YTa10Bi6C2 (Pnma) by ML-r²SCAN -> predicted band gap 0.0 eV
AuMg$_4$O$_3$Sr$_4$ (Fm$\bar{3}$m) by ML-r²SCAN -> formation enthalpy -1.5 eV/atom
Ge$_3$Pb$_2$Se$_6$Sr (P$\bar{1}$), neutral vacancy on the selenium sublattice ($\mathrm{V_{Se}}$), Se-rich regime by ML-r2SCAN+rVV10 -> energy of formation 2.3 eV
rhodium metal, isolated Si impurity by ML-r²SCAN -> enthalpy of solution from the pure element -1.6 eV